Estimated by a model fitted to DFT

We ran ML-predicted r2SCAN+rVV10 on RbMnF<sub>3</sub> (100) with a VIr<sub>3</sub> (100) overlayer (remark: this method failed a lab check: work of separation) and found that its work per unit area to separate the interface into two free surfaces is 1.6 J/m^2.
We ran ML-predicted r2SCAN+rVV10 on InI (001) with an Y<sub>2</sub>C (0001) overlayer (remark: this method failed a lab check: work of separation) and found that its work per unit area to separate the interface into two free surfaces is 1.6 J/m^2.
We ran ML-predicted r2SCAN+rVV10 on a film of Nb (110) on Si-terminated A15-structured Mo<sub>3</sub>Si (110) (remark: this method has passed no lab check, and failed one on pairs that react) and found that its reversible work per unit area to separate the interface into two free surfaces is 4.11 J/m^2.
We ran ML-predicted r2SCAN+rVV10 on CdCN<sub>2</sub> (01-12) with a Sr<sub>3</sub>BiN (110) overlayer and found that its work per unit area to separate the interface into two free surfaces is 0.83 J/m^2.
When a film of Ca (111) on SiC (10−10) (4H type) is calculated with ML-predicted r2SCAN+rVV10 (remark: this method failed its lab check), the reversible work per unit area to separate the interface into two free surfaces is 2.84 J/m^2.
When LaRu<sub>2</sub> (110) with a TiN (100) overlayer is calculated with ML-predicted r2SCAN+rVV10, the work per unit area to separate the interface into two free surfaces is 2.75 J/m^2.
When TiAl (001) with a FeNi<sub>3</sub> (110) overlayer is calculated with ML-predicted r2SCAN+rVV10, the work per unit area to separate the interface into two free surfaces is 5.24 J/m^2.
We ran ML-predicted r2SCAN+rVV10 on Fm-3m Ni(100) on P-3m1 La2O2Se(0001) (remark: this method failed a lab check: work of separation) and found that its work per unit area to separate the interface into two free surfaces is 1.5 J/m^2.
We ran ML-predicted r2SCAN+rVV10 on SnSe (100) (Pnma) with an YB<sub>12</sub> (110) overlayer (remark: this method failed a lab check: work of separation) and found that its work per unit area to separate the interface into two free surfaces is 1.12 J/m^2.
We ran ML-predicted r2SCAN+rVV10 on Ta (110) with a PtSn (10-10) overlayer and found that its work per unit area to separate the interface into two free surfaces is 3.1 J/m^2.
When P63/mmc Co(0001) on Fm-3m Rb2TeCl6(111) is calculated with ML-predicted r2SCAN+rVV10 (remark: this method failed a lab check: work of separation), the work per unit area to separate the interface into two free surfaces is 0.72 J/m^2.
When cubic GaN (100) with a Cu<sub>3</sub>Sn (001) overlayer is calculated with ML-predicted r2SCAN+rVV10 (remark: this method failed a lab check: work of separation), the work per unit area to separate the interface into two free surfaces is 2.59 J/m^2.